Surrogate-model predictions

surrogate DFT-r2SCAN predicts that boron diffusing interstitially in fcc Ir (Fm3̄m, cubic) has a migration barrier of 1.37 eV.